Machine-learning estimates, not calculations

NbTe2(20-1) (C2/m)/KBrO3(11-20) (R3m) interface / surrogate r2SCAN+rVV10 (remark: this method failed a lab check: work of separation) / work of separation 0.25 J/m²
CoGe(001) (C2/m)/BaCeO3(001) (Pnma) interface / surrogate r2SCAN+rVV10 (remark: this method failed a lab check: work of separation) / work of separation 1.73 J/m²
I4/mcm Nb5Ge3(211) on P21/m HfSe3(10-1) / surrogate r2SCAN+rVV10 (remark: this method failed a lab check: work of separation) / work of separation 2.13 J/m²
In(101) (I4/mmm)/NdBO3(011) (Pnma) interface / surrogate r2SCAN+rVV10 (remark: this method failed a lab check: work of separation) / work of separation 0.61 J/m²
BaZrN2(001) (P4/nmm)/AlSb(110) (F-43m) interface / surrogate r2SCAN+rVV10 / work of separation 0.59 J/m²
MoSi2(110) (I4/mmm)/B6O(0001) (R-3m) interface / surrogate r2SCAN+rVV10 (remark: this method failed a lab check: work of separation) / work of separation 3.32 J/m²
ZrTe3(001) (P21/m)/Ti(10-10) (P63/mmc) interface / surrogate r2SCAN+rVV10 / work of separation 2.43 J/m²
Pt(111) in contact with NiSi2(110) (fluorite structure) / surrogate r2SCAN+rVV10 (remark: this method has passed no lab check, and failed one on pairs that react) / work of separation 4.19 J/m²
Ba2CaWO6(101) (I4/m)/ScAlN2(100) (Pmc21) [wurtzite (11-20)] interface / surrogate r2SCAN+rVV10 / work of separation 1.73 J/m²
P4/mmm Sr2Nb5O9(001) on P63/mmc AuSn(10-11) / surrogate r2SCAN+rVV10 / work of separation 1.22 J/m²
Pd(100) (Fm-3m)/V3Sb(110) (Pm-3n) interface / surrogate r2SCAN+rVV10 / work of separation 5.35 J/m²
Fm-3m Al(110) on I41md NbP(101) / surrogate r2SCAN+rVV10 / work of separation 2.38 J/m²
CaO2(001) (I4/mmm)/BiScO3(010) (Cc) interface / surrogate r2SCAN+rVV10 / work of separation 0.63 J/m²
Im-3m Cs(111) on Fd-3m LaNi2(111) / surrogate r2SCAN+rVV10 / work of separation 0.59 J/m²
Ge(110) (Fd-3m)/BiCuS2(001) (Pnma) interface / surrogate r2SCAN+rVV10 / work of separation 0.71 J/m²
Sn(101) (I41/amd)/BaTiSi3O9(0001) (P-6c2) interface / surrogate r2SCAN+rVV10 (remark: this method failed a lab check: work of separation) / work of separation 0.96 J/m²